orthorhombic Ca$_3$MgAl$_7$ (Cmcm)
functional: ML-r2SCAN
electronic DOS at the Fermi energy: 0.359 per eV per atom

orthorhombic FeTi$_3$In$_2$ (Cmmm)
functional: ML-r2SCAN
electronic DOS at the Fermi energy: 0.546 per eV per atom

orthorhombic Y$_5$Ni$_6$Ag$_9$ (Cmme)
functional: ML-r2SCAN
electronic DOS at the Fermi energy: 0.470 per eV per atom

As3PS2 (I4/mmm)
functional: ML-r²SCAN+rVV10
electronic DOS at the Fermi energy: 0.258 per eV per atom

rhombohedral Y$_3$Au$_7$B$_2$ (R$\bar{3}$m)
functional: ML-r2SCAN
electronic DOS at the Fermi energy: 0.470 per eV per atom

monoclinic Sn$_2$SbSe$_6$ (C2/m)
functional: ML-r²SCAN+rVV10
electronic DOS at the Fermi energy: 0.250 per eV per atom

orthorhombic Ca$_8$Al$_2$Si (Immm)
functional: ML-r2SCAN
electronic DOS at the Fermi energy: 0.392 per eV per atom

tetragonal Y$_2$ScAuN (P4/mmm)
functional: ML-r2SCAN
electronic DOS at the Fermi energy: 0.624 per eV per atom

trigonal Sc$_3$Sn$_2$ (P$\bar{3}$m1)
functional: ML-r2SCAN
electronic DOS at the Fermi energy: 0.625 per eV per atom

hexagonal ErAl$_3$B$_2$C$_3$ (P$\bar{6}$2m)
functional: ML-r2SCAN
electronic DOS at the Fermi energy: 0.086 per eV per atom

YCr2Co2Si3 (P-1)
functional: ML-r2SCAN
electronic DOS at the Fermi energy: 0.400 per eV per atom

ZrCrB (P4/nmm)
functional: ML-r2SCAN
electronic DOS at the Fermi energy: 0.556 per eV per atom